Estimates for ideal, clean interfaces

surrogate r2SCAN+rVV10 predicts that YbIn (100) (Pm-3m)/MgO (100) (Fm-3m) (remark: this method failed a lab check: work of separation) has a work of separation per unit area of 0.65 J m-2.

surrogate r2SCAN+rVV10 gives ZnO (0001)B (P63mc)/HgF2 (111) (Fm-3m) a work of separation per unit area of 1.9 J m-2.

surrogate r2SCAN+rVV10 gives Nb5Si3 (110) (I4/mcm)/V3Sb (110) (Pm-3n) a work of separation per unit area of 5.05 J m-2.

surrogate r2SCAN+rVV10 predicts that Re(0001) on LaInO3(010) (orthorhombic perovskite structure) (remark: this method failed a lab check: a work of adhesion's change between two substrates) has an interface separation energy of 2.52 J m-2.

surrogate r2SCAN+rVV10 predicts that Ru2B3 (10-12) (P63/mmc)/NbRu (101) (P4/mmm) has a work of separation per unit area of 5.49 J m-2.

surrogate r2SCAN+rVV10 predicts that VB (010) (Cmcm)/AgBr (100) (Fm-3m) (remark: this method failed a lab check: work of separation) has a work of separation per unit area of 1.64 J m-2.

surrogate r2SCAN+rVV10 gives SmRh (111) (Pm-3m)/Ta (110) (Im-3m) a work of separation per unit area of 3.91 J m-2.

surrogate r2SCAN+rVV10 gives Pd3S (001) (Cmcm)/Co2Al9 (001) (P21/c) a work of separation per unit area of 3.69 J m-2.

surrogate r2SCAN+rVV10 gives Ir2P (110) (Fm-3m)/AuZn (110) (Pm-3m) a work of separation per unit area of 2.89 J m-2.

surrogate r2SCAN+rVV10 predicts that P4/nmm SrHBr(001) on P4/nmm LaCuOSe(100) has a work of separation per unit area of 0.4 J m-2.

surrogate r2SCAN+rVV10 gives Pnma TiB(101) on F-43m CuBr(110) (remark: this method failed a lab check: work of separation) a work of separation per unit area of 2.48 J m-2.

surrogate r2SCAN+rVV10 gives ScSe (100) (Fm-3m)/YSi2 (103) (I41/amd) a work of separation per unit area of 1.17 J m-2.